A fitted model's guesses:

## BiScS3 (space group P21/m), interstitial Ca, in the growth that favours it most
ML-r2SCAN+rVV10 with HSE06 band edges results
remark: further charges may be stable
formation energy for E_F in the middle of the band gap: 0.94 eV

## CuHg2InSe4 (space group Pmn2_1, no. 31), zirconium incorporated on the copper sublattice, optimal growth conditions for forming the defect
ML-r2SCAN with HSE06 band edges results
remark: further charges may be stable
formation energy for E_F in the middle of the band gap: 0.76 eV

## PbTiO3 (space group P6_3/mmc, no. 194), interstitial lead, optimal growth conditions for forming the defect
ML-r2SCAN with HSE06 band edges results
remark: further charges may be stable
formation energy for E_F in the middle of the band gap: 4.22 eV

## MgInAl2AsSe4 (space group P1, no. 1), fluorine incorporated on the selenium sublattice
an ML model of the study of a defect (r2SCAN+rVV10, against HSE06's band edges, with one trapped carrier's self-interaction removed) results
remark: further charges may be stable
mid-gap defect formation energy in the most favourable chemical-potential limit: 1.51 eV

## Sr2CuO2Br (space group R-3m, no. 166), copper antisite on the strontium site, optimal growth conditions for forming the defect
ML-r2SCAN with HSE06 band edges results
remark: further charges may be stable
formation energy for E_F in the middle of the band gap: 1.23 eV

## HgCd2SeS2 (space group Cmc21), Li on Hg's site, in the growth that favours it most
ML-r2SCAN+rVV10 with HSE06 band edges results
remark: further charges may be stable
formation energy for E_F in the middle of the band gap: 0.33 eV

## ordered In0.25Ga0.75P (space group P-43m, no. 215), gallium vacancy, optimal growth conditions for forming the defect
ML-r2SCAN with HSE06 band edges results
remark: further charges may be stable
formation energy for E_F in the middle of the band gap: 2.86 eV

## Sr2O(CN2) (space group R-3m), interstitial H, in the growth that favours it most
ML-r2SCAN with HSE06 band edges results
remark: further charges may be stable
formation energy for E_F in the middle of the band gap: 1.42 eV

## Sr4RhNbO8 (space group P2_1/c, no. 14), tungsten incorporated on the niobium sublattice, optimal growth conditions for forming the defect
ML-r2SCAN with HSE06 band edges results
remark: further charges may be stable
formation energy for E_F in the middle of the band gap: 0.34 eV

## B5O2NS4 (space group I4mm), S on N's site, in the growth that favours it most
ML-r2SCAN with HSE06 band edges results
remark: further charges may be stable
formation energy for E_F in the middle of the band gap: 2.49 eV

## titanite (CaTiSiO5) (space group C2/c, no. 15), europium incorporated on the calcium sublattice, optimal growth conditions for forming the defect
ML-r2SCAN with HSE06 band edges results
remark: further charges may be stable
formation energy for E_F in the middle of the band gap: -0.74 eV

## CuScO2 (space group R-3m, no. 166), manganese incorporated on the scandium sublattice, optimal growth conditions for forming the defect
ML-r2SCAN with HSE06 band edges results
remark: further charges may be stable
formation energy for E_F in the middle of the band gap: 0.38 eV